Surrogate-model predictions

| Formula | Theory | Remark | Work of separation [J/m²] |
|---|---|---|---|
| Pmc21 InGaN2(100) [wurtzite (11-20)] with a P63/mmc NiSb(10-10) overlayer | ML-estimated r²SCAN+rVV10 | this method failed a lab check: work of separation | 1.61 |